These calculated values have been blurred a little, so none is exact

approximate HSE06 predicts that a nearest-neighbor pair of Y on the Zr site and Mg replacing a Zr atom in monoclinic ZrO2 (P21/c) has a binding energy in the neutral charge state of 0.96 eV. approximate HSE06 predicts that a C atom occupying an O site next to Sn substituting for Ga in β-Ga2O3 has a charge-neutral pair binding energy of 1.28 eV. approximate HSE06 predicts that F on C's site next to vanadium (V, which isn't a vacancy) on Si's site in 4H-SiC (P63mc) has a transition level ε(3+/2+) measured from the VBM of -0.03 eV. approximate HSE06 gives substitutional O on the N site in the first coordination shell of an extra O atom between lattice sites in beta-Si3N4 (remark: the host may rearrange around O_N(0)) a binding energy with pair and constituents neutral of 3.84 eV. approximate HSE06 predicts that a H_i interstitial beside tantalum replacing a tungsten atom in 2H-WS2 (P63/mmc) has a binding energy, neutral complex from neutral partners of 1.71 eV. approximate HSE06 predicts that Al at a site normally held by Ge with substitutional P on the Ge site as its nearest neighbour in quartz-type GeO2 (remark: the host may rearrange around P_Ge(-1)) has a Fermi-level-dependent binding energy at the conduction band's bottom of 0.5 eV. approximate HSE06 gives interstitial O and substitutional Zr on the Hf site side by side in o-HfO2 (Pca21) a depth of the 0/-2 level below the CBM of 3.51 eV. approximate HSE06 gives N at an O site paired with a missing O atom in hafnon, HfSiO4 an energy released by the reaction N_O(0) + v_O(+2) → N_O–v_O(+2) of 0.56 eV.